# Machine-learning estimates for materials that may not exist (not first-principles results)

compound  space group  functional  E$_{form}$ [eV per atom]
trigonal AsBa$_4$Te$_7$  P-3m1, trigonal  ML-r2SCAN+rVV10  -1.33
monoclinic Ce$_2$LiS$_6$Tl$_3$  C2/m, monoclinic  ML-r2SCAN+rVV10  -1.39
monoclinic BeCs$_2$SiTe$_4$  C2/c, monoclinic  ML-r2SCAN+rVV10  -0.73
orthorhombic LaRhV  Pnma, orthorhombic  ML-r2SCAN  -0.38